Estimated by a model fitted to DFT

Compound, Functional, Remark, Result
K(110) in contact with berlinite-type GaPO4(01−12), surrogate r2SCAN+rVV10, this method failed a lab check: a work of adhesion's change between two substrates, separation work 1.6 J/m²
VB2(10-11) on Na2Se(111), surrogate r2SCAN+rVV10, this method failed a lab check: work of separation, ideal work of separation (W_sep) 0.6 J/m²
Fm-3m HoTe(100) on P4/nmm InBi(001), surrogate r2SCAN+rVV10, -, ideal work of separation (W_sep) 0.7 J/m²
CoAl(110) in contact with Si-terminated W5Si3-type Mo5Si3(110), surrogate r2SCAN+rVV10, "this method has passed no lab check, and failed one on pairs that react", separation work 3.6 J/m²
Os(10-11) on HfB2(11-20), surrogate r2SCAN+rVV10, -, ideal work of separation (W_sep) 5 J/m²
Pd3Sn(100) on LaPd3(110), surrogate r2SCAN+rVV10, -, ideal work of separation (W_sep) 3.1 J/m²
Ag(100) on K3Sb(10-11), surrogate r2SCAN+rVV10, this method failed a lab check: work of separation, ideal work of separation (W_sep) 0.8 J/m²
RbTbSe2(10-14) on GaSb(110), surrogate r2SCAN+rVV10, -, ideal work of separation (W_sep) 0.4 J/m²
F-43m AlAs(110) on P-4m2 InGaP2(112) [zincblende (110)], surrogate r2SCAN+rVV10, -, ideal work of separation (W_sep) 1.9 J/m²
Pm-3m NiAl(111) on P6/mmm ZrB2(11-20), surrogate r2SCAN+rVV10, -, ideal work of separation (W_sep) 4 J/m²
Zn(0001) on NaF(001) (rock salt structure), surrogate r2SCAN+rVV10, this method failed a lab check: a work of adhesion's change between two substrates, separation work 0.3 J/m²
Cu2GeTe3(010) on hexagonal NbN(10-10), surrogate r2SCAN+rVV10, -, ideal work of separation (W_sep) 0.6 J/m²
Mo(110) on SrS2(112), surrogate r2SCAN+rVV10, this method failed a lab check: work of separation, ideal work of separation (W_sep) 3 J/m²
I-42d MgGeP2(001) on Fm-3m NaBr(100), surrogate r2SCAN+rVV10, -, ideal work of separation (W_sep) 0.4 J/m²
Aem2 Ta3S2(010) on Pm-3m VRh3(100), surrogate r2SCAN+rVV10, -, ideal work of separation (W_sep) 2 J/m²
Nb4AlC3(0001) on NaCl(110), surrogate r2SCAN+rVV10, this method failed a lab check: work of separation, ideal work of separation (W_sep) 0.6 J/m²
KTaO3(110) on orthorhombic SrZrO3(001), surrogate r2SCAN+rVV10, -, ideal work of separation (W_sep) 3 J/m²
Rh(111) on TaSi2(0001), surrogate r2SCAN+rVV10, -, ideal work of separation (W_sep) 5.9 J/m²
YGa2(10-11) on ScGe(010), surrogate r2SCAN+rVV10, -, ideal work of separation (W_sep) 1.9 J/m²
Co2AlSi2(0001) on CuPN2(100), surrogate r2SCAN+rVV10, this method failed a lab check: work of separation, ideal work of separation (W_sep) 2.4 J/m²
R-3m NaHF2(11-20) on P3121 GaPO4(10-10), surrogate r2SCAN+rVV10, -, ideal work of separation (W_sep) 1.1 J/m²
Co2MnGa(110) on CaHCl(001), surrogate r2SCAN+rVV10, this method failed a lab check: work of separation, ideal work of separation (W_sep) 0.4 J/m²
Fm-3m Pt(111) on P42/mnm MgSb2O6(001), surrogate r2SCAN+rVV10, this method failed a lab check: work of separation, ideal work of separation (W_sep) 2.2 J/m²
Nb(110) in contact with scheelite-type PbWO4(001), surrogate r2SCAN+rVV10, this method failed a lab check: a work of adhesion's change between two substrates, separation work 1.8 J/m²
P4/mmm TiAl(110) on P-3m1 Sm2O2S(0001), surrogate r2SCAN+rVV10, this method failed a lab check: work of separation, ideal work of separation (W_sep) 1.6 J/m²
CuAu(110) on SrSn(111), surrogate r2SCAN+rVV10, -, ideal work of separation (W_sep) 1.9 J/m²
Ti3Al(10-10) on PtF4(010), surrogate r2SCAN+rVV10, this method failed a lab check: work of separation, ideal work of separation (W_sep) 7.1 J/m²
YH2(111) on Cu3Sn(021), surrogate r2SCAN+rVV10, -, ideal work of separation (W_sep) 1.7 J/m²
AuSn(10-11) on SrPd5(11-21), surrogate r2SCAN+rVV10, -, ideal work of separation (W_sep) 2.7 J/m²
HfW2(111) on Cu3Al(100), surrogate r2SCAN+rVV10, -, ideal work of separation (W_sep) 4.2 J/m²
Pb(100) on GaSb(110), surrogate r2SCAN+rVV10, this method failed a lab check: work of separation, ideal work of separation (W_sep) 0.6 J/m²
Ta(110) in contact with FeB-type ZrSi(111), surrogate r2SCAN+rVV10, "this method has passed no lab check, and failed one on pairs that react", separation work 4 J/m²